## Al0.75Ga0.25As/Al0.0625Ga0.9375As on In0.75Al0.25As(001)
ML-HSE06 + spin-orbit coupling results
remark: this method failed a lab check
electron barrier from the first layer into the second: -0.46 eV

## In0.0625Al0.5625Ga0.375N/Ga0.5625Al0.4375N heterojunction, (0001) orientation, at the in-plane lattice constant of GaN
ML-HSE06 + spin-orbit coupling results
remark: this method failed a lab check
electron barrier from the first layer into the second: 0.05 eV

## Hg0.375Cd0.0625Mg0.5625S/GaSb0.5625As0.4375 heterojunction, (001) orientation, at the in-plane lattice constant of GaAs0.0625Sb0.9375
ML-HSE06 + spin-orbit coupling results
remark: this method failed a lab check
electron barrier from the first layer into the second: 0.13 eV

## Ga0.5625In0.4375Sb/InAs heterojunction, (001) orientation, at the in-plane lattice constant of GaSb
ML-HSE06 + spin-orbit coupling results
remark: this method failed a lab check
electron barrier from the first layer into the second: -0.78 eV

## Zn0.9375Cd0.0625S0.375Te0.625/In0.3125Al0.625Ga0.0625As0.375Sb0.625 on GaSb(001)
ML-HSE06 + spin-orbit coupling results
remark: this method failed a lab check
electron barrier from the first layer into the second: 0.15 eV

## Mg0.9375Cd0.0625S/InP heterojunction, (001) orientation, at the in-plane lattice constant of InP
ML-HSE06 + spin-orbit coupling results
remark: this method failed a lab check
electron barrier from the first layer into the second: -0.85 eV

## CdSe0.6875S0.3125/In0.125Al0.4375Ga0.4375Sb heterojunction, (110) orientation, at the in-plane lattice constant of In0.482Al0.518As
ML-HSE06 + spin-orbit coupling results
remark: this method failed a lab check
electron barrier from the first layer into the second: 0.81 eV

## InP0.625As0.375/GaSb0.1875As0.8125 heterojunction, (001) orientation, at the in-plane lattice constant of InAs
ML-HSE06 + spin-orbit coupling results
remark: this method failed a lab check
electron barrier from the first layer into the second: -0.05 eV

## ZnTe0.5625S0.4375/In0.125Al0.75Ga0.125As heterojunction, (001) orientation, at the in-plane lattice constant of GaAs
ML-HSE06 + spin-orbit coupling results
remark: this method failed a lab check
electron barrier from the first layer into the second: -0.15 eV

## In0.625Ga0.375As0.9375Sb0.0625/Al0.4375In0.5625P heterojunction, (001) orientation, at the in-plane lattice constant of InP
ML-HSE06 + spin-orbit coupling results
remark: this method failed a lab check
electron barrier from the first layer into the second: 0.78 eV

## Cd0.6875Zn0.3125Se/AlP0.75As0.25 heterojunction, (001) orientation, at the in-plane lattice constant of Zn0.375Cd0.625Se
ML-HSE06 + spin-orbit coupling results
remark: this method failed a lab check
electron barrier from the first layer into the second: 0.32 eV

## Zn0.625Cd0.375S0.375Te0.625/Ge heterojunction, (001) orientation, at the in-plane lattice constant of InP
ML-HSE06 + spin-orbit coupling results
remark: this method failed a lab check
electron barrier from the first layer into the second: -0.41 eV

## GaSb0.5As0.5/Hg0.1875Zn0.375Mg0.4375S0.4375Se0.5625 heterojunction, (001) orientation, at the in-plane lattice constant of GaAs
ML-HSE06 + spin-orbit coupling results
remark: this method failed a lab check
electron barrier from the first layer into the second: -0.34 eV

## Ga0.375Al0.625N/ZnO heterojunction, (0001) orientation, at the in-plane lattice constant of GaN
ML-HSE06 + spin-orbit coupling results
remark: this method failed a lab check
electron barrier from the first layer into the second: -1.14 eV

## GaAs0.1875Sb0.8125/InP on InP(110)
ML-HSE06 + spin-orbit coupling results
remark: this method failed a lab check
electron barrier from the first layer into the second: -0.37 eV

## AlSb0.5As0.5/In0.125Al0.1875Ga0.6875As heterojunction, (110) orientation, at the in-plane lattice constant of InP
ML-HSE06 + spin-orbit coupling results
remark: this method failed a lab check
electron barrier from the first layer into the second: -0.65 eV

## In0.5625Al0.1875Ga0.25As0.625P0.375/AlAs0.8125Sb0.1875 on InP(110)
ML-HSE06 + spin-orbit coupling results
remark: this method failed a lab check
electron barrier from the first layer into the second: 0.52 eV

## Ga0.875Al0.125P/GaP0.125As0.875 heterojunction, (001) orientation, at the in-plane lattice constant of GaAs0.4375P0.5625
ML-HSE06 + spin-orbit coupling results
remark: this method failed a lab check
electron barrier from the first layer into the second: 0.12 eV

## InP/AlSb0.8125As0.1875 heterojunction, (001) orientation, at the in-plane lattice constant of GaAs
ML-HSE06 + spin-orbit coupling results
remark: this method failed a lab check
electron barrier from the first layer into the second: 0.19 eV

## AlP0.8125As0.1875/Al0.0625Ga0.9375As0.375P0.625 heterojunction, (001) orientation, at the in-plane lattice constant of AlAs
ML-HSE06 + spin-orbit coupling results
remark: this method failed a lab check
electron barrier from the first layer into the second: 0.45 eV

## In0.75Al0.25As0.625P0.375/Al0.8125In0.1875As heterojunction, (001) orientation, at the in-plane lattice constant of InAs
ML-HSE06 + spin-orbit coupling results
remark: this method failed a lab check
electron barrier from the first layer into the second: 0.45 eV

## In0.25Ga0.75As0.3125Sb0.6875/In0.3125Ga0.6875As0.25Sb0.75 heterojunction, (001) orientation, at the in-plane lattice constant of GaSb
ML-HSE06 + spin-orbit coupling results
remark: this method failed a lab check
electron barrier from the first layer into the second: 0.04 eV

## Hg0.625Zn0.375S0.8125Te0.1875/Zn0.0625Cd0.5Mg0.4375S0.625Se0.375 on Zn0.0625Cd0.9375S(110)
ML-HSE06 + spin-orbit coupling results
remark: this method failed a lab check
electron barrier from the first layer into the second: 0.95 eV

## Al0.75In0.25P/ZnS heterojunction, (110) orientation, at the in-plane lattice constant of Si0.5Ge0.5
ML-HSE06 + spin-orbit coupling results
remark: this method failed a lab check
electron barrier from the first layer into the second: 0.02 eV